β-AlIn$_{0.25}$Ga$_{0.75}$O$_3$/β-Al$_{1.25}$In$_{0.25}$Ga$_{0.5}$O$_3$ heterostructure on a (001) β-Al$_{0.5}$Ga$_{1.5}$O$_3$ substrate; an ML model of a dielectric-dependent hybrid+SOC (remark: this method failed a lab check); conduction-band offset (second layer minus the first layer): 0.13 eV
Nb, Mn in dilute solid solution; ML-r²SCAN; impurity solution energy relative to its pure element: 0.19 eV
Sn(100) on TaC(001) (rock salt structure); ML-r2SCAN+rVV10 (remark: this method failed a lab check); ideal work of separation: 1.19 J/m^2
W3CrB4 (Imm2), (011) surface; ML-r²SCAN; vacuum work function: 4.52 eV
Al$_2$CrMnRh$_2$Ti$_2$ (#115); ML-r²SCAN; rigidity modulus: 94 GPa
C11H17PaNi (C2); ML-r2SCAN+rVV10; m$_h$: 6.8 m_e
LaSn on amorphous HfO$_2$, with 2 interfacial O atoms per nm²; ML-r²SCAN (remark: a learned potential made the glass; this method failed a lab check); effective work function (EWF): 3.45 eV
CoRh2Te4 (C2/m); ML-r²SCAN; plasma frequency ω$_p$: 2.21 eV
BaGa$_2$O$_4$ (#14), (10$\bar{2}$) slab, from the bulk band edges; ML-HSE06; VBM depth below vacuum: 7.08 eV
amorphous Si0.9Ho0.1O1.95 on monolayer MoSe2; ML-r2SCAN with hybrid band edges (remark: a learned potential made the glass; this method failed a lab check; 4f levels left out); electron barrier height: 2.44 eV
Y(0001) on YAlO3(100) (orthorhombic perovskite structure); ML-r2SCAN+rVV10 with HSE06 band edges; barrier height Φ$_{Bn}$: 2.31 eV
SrCaCd2F8 (R3m), Cd vacancy, in the growth that favours it most; ML-r2SCAN with HSE06 band edges (remark: further charges may be stable); formation energy for E$_F$ in the middle of the band gap: 0.52 eV
a-Ga–Sb–S (18 at.% Ga, 11 at.% Sb and 71 at.% S); ML-r2SCAN+rVV10 (remark: a learned potential made the glass); Young's modulus (Y): 22.8 GPa
Ag$_2$P$_3$ (#12), phosphorus-site zinc (ZnP), in the growth that favours it most; ML-r2SCAN with HSE06 band edges (remark: further charges may be stable); formation energy for E$_F$ in the middle of the band gap: 1.40 eV
GaN(0001)–VZn$_3$ interface; ML-r2SCAN with HSE06 band edges (remark: this method failed a lab check); barrier height Φ$_{Bn}$: 0.88 eV
ordered Mg$_{0.75}$Hg$_{0.25}$Se (#215), selenium-site fluorine (FSe); ML-r2SCAN+rVV10 with HSE06 band edges (remark: further charges may be stable); (0/−) CTL above the VBM: 1.88 eV